crystal	symmetry	system	theory	remark	result
hexagonal GaZr4C3	P63/mmc	(10-11) surface	an ML model of the study of adsorption in HSE06 (starting from r²SCAN's structures)	-	adsorption energy of N by HSE06 -2.0 eV
cubic Al3BO6	Ia-3	neutral vacancy on the aluminum sublattice (V_{Al}), Al-rich	ML-r2SCAN meta-GGA	-	defect formation energy 12.2 eV
orthorhombic ZnMgSiTe4	Pmn21	-	ML-r²SCANh	-	energy of formation -0.5 eV per atom
orthorhombic CrOCl	Pmmn	-	ML-r2SCAN meta-GGA	without LO-TO splitting	top optical phonon 618 cm⁻¹
cubic Cd8Be4Po2SeS9	P-43m	-	ML-r²SCAN+rVV10	-	static permittivity 10
cubic InMn3HBr3F3	P213	-	ML-r²SCANh	-	energy of formation -1.7 eV per atom
Ba7SrMg8Se14S2	R-3m	-	ML-r2SCAN meta-GGA	-	static permittivity 13
hexagonal CsCuBe2B2O6F	P63/m	300 K	ML-r2SCAN meta-GGA	-	isotopically pure lattice thermal conductivity 4 W/(m K)
orthorhombic W3Nb13	Amm2	-	ML-r2SCAN meta-GGA	-	plasma frequency 7.4 eV
rhombohedral Ag	R-3m	dilute Ba impurity	ML-r²SCAN+rVV10	-	heat of solution from its element 0.9 eV
CuZn (110)–BaF2 (110) interface	-	-	ML-r²SCAN+rVV10	this method failed a lab check	work of separation 0.4 J/m²
tetragonal Ir3Sc5	I4/mcm	one iridium and one scandium atom with their lattice sites swapped, charge: 0	ML-r2SCAN meta-GGA	-	energy to exchange two nearby atoms 2.7 eV